Neural-network predictions (not simulated directly)

Calculations on CaSrCu2Al in Imm2 with ML-r²SCAN yield an ε_2^inter(0.75 eV) of 46.0.
With ML-r²SCAN, we obtain for AuLuO2 in R-3m a m_h (∥ ab) of 0.56 m_e.
With ML-r²SCAN, we obtain for Hf5Ga3O in P63/mcm a Poisson's ratio of 0.238.
Calculations on Tb2Gd2Si4AgPd5 in P3m1 with ML-r²SCAN yield a universal anisotropy index A^U of 0.173.